Machine-learning estimates, not calculations

Task: estimate the ML-predicted HSE06 result for C replacing a S atom beside substitutional Be on the Mo sublattice in bulk 2H-MoS2 (remark: shallow levels aren't counted).
Answer: transition level below conduction band (0/-1) 0.72 eV

Task: estimate the estimated HSE06 result for Ca on Ti's site next to Sr on Ti's site in rutile TiO2 [P42/mnm] (remark: shallow levels aren't counted).
Answer: E_C − ε(+1/0) 3.01 eV

Q: What does ML-estimated HSE06 give for one Zn atom in place of a host Zr atom in the first coordination shell of Ca substituting for Zr in Hf0.5Zr0.5O2 in hafnia's polar orthorhombic form, with Hf and Zr in alternate (001) planes (remark: shallow levels aren't counted)?
A: The transition level below conduction band (-1/-2) is 4.22 eV.

Q: What does ML-predicted HSE06 give for the Ga_As substitutional defect immediately neighbouring Zr substituting for Ga in zinc-blende GaAs [F-43m] (remark: shallow levels aren't counted)?
A: The distance of the +1/0 level below the conduction band is 1.18 eV.

Task: estimate the estimated HSE06 result for B on the Sc sublattice next to a single C interstitial in bixbyite Sc2O3 (remark: shallow levels aren't counted).
Answer: distance of the 0/-2 level below the conduction band 1.56 eV

Task: estimate the estimated HSE06 result for the nearest-neighbour pair of interstitial Mn and an extra N atom between lattice sites in monoclinic HfO2 [P21/c] (remark: shallow levels aren't counted).
Answer: energy of the -3/-4 transition below the conduction band bottom 0.59 eV

Q: What does surrogate HSE06 give for the Al_Si-N_i complex in 4H-SiC (remark: shallow levels aren't counted)?
A: The -1/-2 thermodynamic level below the CBM is 0.49 eV.

Task: estimate the ML-HSE06 result for interstitial Ni next to a vacancy left by a missing O atom in MgO [Fm-3m] (remark: shallow levels aren't counted).
Answer: transition level below conduction band (+4/+3) 5.31 eV